Bi3 K1 O5 (No. 14) was studied in ML-r²SCAN, where its predicted lowest direct energy gap with spin–orbit effects equals 2.6 eV. Within ML-r²SCAN, Co1 K1 O9 P3 (No. 19) is found to have a predicted lowest direct energy gap with spin–orbit effects of 2.5 eV. Within ML-HSE, Ag1 Ga1 S4 Ti1 (No. 74) is found to have a predicted lowest direct energy gap with spin–orbit effects of 0.6 eV. Within ML-HSE, CsSnF5 (C2/c) is found to have a predicted lowest direct energy gap with spin–orbit effects of 7.2 eV. Within ML-HSE, ordered Rb0.5K0.5TlI2 (No. 10) is found to have a predicted lowest direct energy gap with spin–orbit effects of 3.3 eV. Within ML-HSE, F3 O1 Sn1 Tl2 (No. 9) is found to have a predicted lowest direct energy gap with spin–orbit effects of 3.0 eV. Within ML-HSE, In2 O12 W3 (No. 230) is found to have a predicted lowest direct energy gap with spin–orbit effects of 6.0 eV. Within ML-r2SCAN+rVV10, Cl2 Cs3 I1 (No. 164) is found to have a predicted lowest direct energy gap with spin–orbit effects of 4.2 eV. Within ML-HSE, O2 Sn1 Sr1 (No. 14) is found to have a predicted lowest direct energy gap with spin–orbit effects of 2.5 eV. B1 Na5 O5 (No. 13) was studied in ML-r²SCAN, where its predicted lowest direct energy gap with spin–orbit effects equals 2.7 eV. Ca3CdCl8 (R-3m) was studied in ML-HSE, where its predicted lowest direct energy gap with spin–orbit effects equals 5.4 eV. ordered Ba0.2Sr0.6Ca0.2O (No. 3) was studied in ML-HSE, where its predicted lowest direct energy gap with spin–orbit effects equals 4.3 eV. Within ML-HSE, In1 Sb1 Sr2 Te5 (No. 36) is found to have a predicted lowest direct energy gap with spin–orbit effects of 1.3 eV. Ga4 O8 Pb1 Zn1 (No. 44) was studied in ML-r²SCAN, where its predicted lowest direct energy gap with spin–orbit effects equals 3.5 eV. Cd1 K2 Na2 Sb2 (No. 166) was studied in ML-r2SCAN+rVV10, where its predicted lowest direct energy gap with spin–orbit effects equals 1.0 eV. Within ML-r2SCAN+rVV10, Tl4HgCl6 (P4/mnc) is found to have a predicted lowest direct energy gap with spin–orbit effects of 2.4 eV. Within ML-GW (G₀W₀@r2SCAN), Ag1 S2 Sc1 (No. 141) is found to have a predicted lowest direct energy gap with spin–orbit effects of 1.9 eV. ordered Hg0.75Mg0.25S (No. 215) was studied in ML-r2SCAN+rVV10, where its predicted lowest direct energy gap with spin–orbit effects equals 0.7 eV. Within ML-r2SCAN+rVV10, C12H14F3NO4SIr (No. 2) is found to have a predicted lowest direct energy gap with spin–orbit effects of 1.7 eV. Within ML-r2SCAN+rVV10, Ag1 Au1 P2 Rb4 (No. 12) is found to have a predicted lowest direct energy gap with spin–orbit effects of 1.2 eV. At1 Cs3 O6 Rb2 (No. 12) was studied in ML-HSE, where its predicted lowest direct energy gap with spin–orbit effects equals 2.6 eV. Within ML-GW (G₀W₀@r2SCAN), K2NaReO5 (P3121) is found to have a predicted lowest direct energy gap with spin–orbit effects of 5.3 eV. Within ML-r2SCAN+U, F4 Nb1 O6 Pb1 (No. 5) is found to have a predicted lowest direct energy gap with spin–orbit effects of 1.4 eV. Ag1 F5 Mn1 Sb1 (No. 15) was studied in ML-r²SCAN, where its predicted lowest direct energy gap with spin–orbit effects equals 1.3 eV. Within ML-HSE, Ca1 Cl18 K2 Nb3 Ta3 (No. 148) is found to have a predicted lowest direct energy gap with spin–orbit effects of 1.7 eV. Cs3Li2I5 (Pnma) was studied in ML-r2SCAN+rVV10, where its predicted lowest direct energy gap with spin–orbit effects equals 4.3 eV. Within ML-r²SCAN, Bi2 O5 P1 (No. 15) is found to have a predicted lowest direct energy gap with spin–orbit effects of 1.6 eV. Ag2 Ba2 K2 O12 Pa1 Pu1 (No. 109) was studied in ML-r²SCAN, where its predicted lowest direct energy gap with spin–orbit effects equals 0.7 eV. Within ML-HSE, C8H4O8Ca2 (No. 2) is found to have a predicted lowest direct energy gap with spin–orbit effects of 4.8 eV. Bi1 Np1 O6 Pb1 (No. 102) was studied in ML-r²SCAN, where its predicted lowest direct energy gap with spin–orbit effects equals 0.8 eV. Y2Te3 (R-3) was studied in ML-HSE, where its predicted lowest direct energy gap with spin–orbit effects equals 1.6 eV. Mg2 Pb1 S2 Se2 (No. 66) was studied in ML-HSE, where its predicted lowest direct energy gap with spin–orbit effects equals 0.9 eV.